Surrogate-model predictions for known or invented materials (not calculations).

At the ML-r²SCAN level, LaVO4 [P-3] shows a mean lattice thermal conductivity with one isotope of each element at 300 K by the Boltzmann equation in r2SCAN of 2.4 W/(m K).
According to ML-r2SCAN+rVV10, a monoclinic Lu<sub>2</sub>WO<sub>6</sub>(001)/cubic CdO(100) stack (remark: this method failed a lab check) has a work of separation of 1.6 J/m².
At the ML-r²SCAN level, Mo<sub>6</sub>Ni<sub>6</sub>N [#227] shows a bulk modulus of 282 GPa.
At the ML-r²SCAN level, Sc<sub>5</sub>TiP<sub>3</sub>Ir<sub>9</sub>Rh<sub>3</sub> [#166] shows a plasma frequency of 3.0 eV.
At the ML-r2SCAN+rVV10 level, a W(110) (Im-3m)/tetragonal Sr<sub>3</sub>Ti<sub>2</sub>O<sub>7</sub>(001) stack (remark: this method failed a lab check) shows a work of separation of 1.3 J/m².
According to ML-r²SCAN, SiMgON glass (25.9 at.% Si, 14 at.% Mg, 48.7 at.% O and 11.4 at.% N) (remark: a learned potential made the glass) has an estimated gap with tail states of 3.6 eV.
At the ML-r²SCAN level, Sc<sub>3</sub>TiN<sub>4</sub> [#221] shows a bulk modulus of 234 GPa.
According to ML-HSE06 on a learned potential's paths, oxygen vacancy diffusion in Na<sub>2</sub>TaNbO<sub>4</sub> [#51] (ion charge: -2, path: the easiest) has a migration barrier of 1.9 eV.
According to ML-r2SCAN with HSE06 band edges, a tellurium-site vacancy in RbNaAl<sub>2</sub>Te<sub>4</sub> [#124] (growth conditions most conducive to defect formation) (remark: further charges may be stable) has a formation energy with Fermi level in mid gap of 1.6 eV.
According to ML-HSE06, Re<sub>4</sub>SiAg<sub>2</sub>Hg<sub>2</sub>Se<sub>5</sub>S<sub>8</sub> (131) [#15] (from the bulk band edges) has an ionization energy of 5.7 eV.
At the ML-r2SCAN+rVV10 level, amorphous Al77Si17C6 oxynitride with 50% N (remark: a learned potential made the glass) shows a Young's modulus of 195 GPa.
At the ML-r2SCAN+rVV10 level, the (101) face of SmCs₃As₂S₈ [P2₁] (from the bulk band edges) (remark: 4f levels left out) shows an ionization energy of 5.0 eV.
According to ML-r2SCAN+rVV10, As<sub>4</sub>Se<sub>4</sub> (110) [#14] has a surface energy of 0.2 J/m².
According to ML-r²SCAN, Nd2MgSiO6 [P212121] has a hole mass of 4 m_e.
According to an ML model of a learned potential, amorphous As10Si5S44Te41 has a density of 4.1 g/cm³.
At the ML-r2SCAN+rVV10 level, silicon aluminum yttrium oxide glass (Si<sub>0.6</sub>Al<sub>0.32</sub>Y<sub>0.08</sub>O<sub>1.8</sub>) (remark: a learned potential made the glass) shows a Young's modulus of 82 GPa.
At the ML-r²SCAN level, ZrNi3 on 3C-SiC(001) shows an interface energy of 1.4 J/m².
According to ML-r2SCANh, In<sub>18</sub>Mo<sub>2</sub>O<sub>30</sub>(SO<sub>6</sub>) [#147] has a formation energy of -1.8 eV per atom.
According to ML-r²SCAN, ScRh<sub>2</sub>In [#123] has an estimated band gap of 0.0 eV.
At the ML-r2SCAN with HSE06 band edges level, the 6H-SiC(0001)/CoAl interface (remark: this method failed a lab check) shows an electron barrier of 1.1 eV.
According to ML-HSE06, Na<sub>3</sub>LaI<sub>2</sub>Cl<sub>4</sub> [#5] has an estimated band gap of 5.0 eV.
According to ML-r²SCAN, V<sub>3</sub>Ni<sub>2</sub>Rh<sub>3</sub> [#47] has a formation energy of -0.3 eV per atom.
At the ML-r2SCAN+rVV10 level, CsBaAs<sub>3</sub> [#12] shows a formation energy of -0.8 eV per atom.
At the ML-r²SCAN level, MgCdSn (20-21) [#189] shows a surface energy of 0.5 J/m².
According to ML-r²SCAN, NbPt in contact with HfO<sub>2</sub>, interfacial oxygen 7 nm⁻² (remark: a learned potential made the glass; this method failed a lab check) has an effective work function of 4.7 eV.
According to ML-RPBE, ZnSbNbO<sub>6</sub> (010) [#60] has an adsorption energy of N by RPBE of 2.6 eV.
At the ML-r²SCAN level, ZnAlAsS [#147] shows a shear modulus of 34 GPa.
According to ML-HSE06, the (001) surface of SrYNaSe3 [Cmcm] (from the bulk band edges) has an ionization energy of 5.3 eV.
According to ML-r2SCAN+D3, Te-Ge-As-Se-Sb glass (28 at.% Ge, 18 at.% As, 10 at.% Se and 9 at.% Sb, balance Te) (remark: a learned potential made the glass) has a formation energy of 0.0 eV/atom.
At the ML-r²SCAN level, Lu<sub>3</sub>GaO<sub>6</sub> [#36] shows an electronic permittivity of 3.9.
At the ML-BEEF-vdW, on RPBE's structures level, PmAl<sub>5</sub>Ni<sub>2</sub>Ag<sub>5</sub>Pd<sub>2</sub> (101) [#6] shows an adsorption energy of H by BEEF-vdW of -0.4 eV.
According to ML-r²SCAN, Na2TeO3 [P21/c] has a static dielectric constant of 8.